Surrogate-model predictions

[ML-r²SCAN+rVV10] orthorhombic Ni₂Si(100)/trigonal Ta₂C(10-10) interface: work of separation W_sep = 5.16 J/m^2
[ML-r²SCAN+rVV10] cubic Cu₃Au(111)/trigonal TiSe₂(0001) interface: work of separation W_sep = 1.1 J/m^2
[ML-r²SCAN+rVV10] B2 HoHg(110)/rhombohedral KYS₂(10-14) interface (remark: this method failed a lab check: work of separation): work of separation W_sep = 0.98 J/m^2
[ML-r²SCAN+rVV10] hexagonal NbSi₂(10-10)/FeSi-type PdGa(100) interface: work of separation W_sep = 2.86 J/m^2
[ML-r²SCAN+rVV10] cubic GaP(110)/orthorhombic YCrO₃(100) interface: work of separation W_sep = 1.62 J/m^2
[ML-r²SCAN+rVV10] tetragonal W₂B(001)/rhombohedral perovskite LaCuO₃(01-12) interface: work of separation W_sep = 6.57 J/m^2
[ML-r²SCAN+rVV10] pyrochlore Bi₂Ir₂O₇(100)/cubic SrO(100) interface (remark: this method failed a lab check: work of separation): work of separation W_sep = 1.04 J/m^2
[ML-r²SCAN+rVV10] P4/mmm FePd(101) on P4/mbm Nb3B2(111): work of separation W_sep = 4.21 J/m^2
[ML-r²SCAN+rVV10] hexagonal Co(0001)/rhombohedral NaN₃(01-12) interface (remark: this method failed a lab check: work of separation): work of separation W_sep = 0.55 J/m^2
[ML-r²SCAN+rVV10] hexagonal AlB₂(0001)/orthorhombic SrCO₃(001) interface (remark: this method failed a lab check: work of separation): work of separation W_sep = 0.44 J/m^2
[ML-r²SCAN+rVV10] Pm-3n V3Si(111) on P63/mmc ScAl3C3(0001) (remark: this method failed a lab check: work of separation): work of separation W_sep = 3.08 J/m^2
[ML-r²SCAN+rVV10] anti-K2NiF4-type Ca₄P₂O(001)/trigonal Ho₂O₂Se(0001) interface: work of separation W_sep = 0.79 J/m^2
[ML-r²SCAN+rVV10] orthorhombic ScSi(001)/cubic Fe(100) interface: work of separation W_sep = 3.58 J/m^2
[ML-r²SCAN+rVV10] Fd-3m HfW2(110) on Pm-3m ErMg(110): work of separation W_sep = 3.74 J/m^2
[ML-r²SCAN+rVV10] body-centered cubic Na(111)/tetragonal NbP(101) interface: work of separation W_sep = 1.78 J/m^2
[ML-r²SCAN+rVV10] orthorhombic TcP₃(100)/corundum-type Cr₂O₃(10-11) interface: work of separation W_sep = 1.88 J/m^2